Neural-network predictions for materials that may not exist (not first-principles results)

[ML-r2SCAN meta-GGA] La6Cu3Ge9Pd4Pt8 [P-4m2]: elastic constant (C66) = 20 GPa
[ML-r2SCAN+rVV10] BaTeS3 [Pnma]: elastic constant (C66) = 18 GPa